# Surrogate-model predictions

[ML-r2SCAN] Ca5Ag3 contact on SiGe (100): interface energy = -0.49 J/m²
[ML-r2SCAN] Pd (space group Fm-3m), dilute Rh impurity: heat of solution from its element = 0.22 eV
[an ML model of the study of adsorption in HSE06 (starting from r2SCAN+rVV10's structures)] Mg3Pd2Cu2CdSb4 (space group Pm), (110) face: adsorption energy of H by HSE06 = -0.16 eV
[ML-r2SCAN+rVV10] C6H5ClN2O2 (space group Cm): energy of formation = -0.20 eV/atom